Values estimated by a neural network for possibly hypothetical materials (not simulated directly)

Formula	Space group	Case	Theory	Remark	Result
amorphous Ge₀.₉₄Hf₀.₀₆O₂	-	-	ML-r²SCAN+rVV10	a learned potential made the glass	dens. 3.9 g/cm^3
orthorhombic Sn₃Y	Cmcm, orthorhombic	(021) surface	ML-r2SCAN	-	work function φ 4.3 eV
tetragonal Sn₄Ag	P4/nbm, tetragonal	-	ML-r2SCAN	-	electron-phonon resistivity at 300 K 23 μΩ·cm
monoclinic Th₂Ce₃O₉	Cm, monoclinic	-	ML-r²SCAN+U	-	formation energy from the elements -3.9 eV atom⁻¹